Estimated by a model fitted to DFT

Crystal	Case	Theory	Migration barrier [eV]
3C-SiC	vacancy-mediated Ru diffusion on the Si sublattice, q=0	ML-estimated r2SCAN meta-GGA	4.86